Estimates for ideal, clean interfaces

compound	functional	remark	work of separation W_sep [J/m2]
P42/mnm MgF2(101)/R-3c NdAlO3(0001)	surrogate r2SCAN+rVV10	-	1.5
Pd(111) on a KCl(110) (rock salt structure) substrate	surrogate r2SCAN+rVV10	this method failed a lab check: a work of adhesion's change between two substrates	0.6
Fm-3m Ag(100)/Fm-3m BaF2(110)	surrogate r2SCAN+rVV10	this method failed a lab check: work of separation	0.4
Pnnm Pd2B(110)/Fm-3m Co2MnGa(110)	surrogate r2SCAN+rVV10	-	3.1
R-3 Mo3Te4(11-20)/P4132 Ta3Al2C(110)	surrogate r2SCAN+rVV10	-	1.9
Pbam Ca2SnO4(010)/P63/mmc BaNiO3(10-10)	surrogate r2SCAN+rVV10	-	1.7
Pnnm PtGe2(010)/Pm-3m FeNi3(111)	surrogate r2SCAN+rVV10	-	3
P42/mnm MgF2(110)/Cmc21 Ag2GeS3(010)	surrogate r2SCAN+rVV10	-	0.6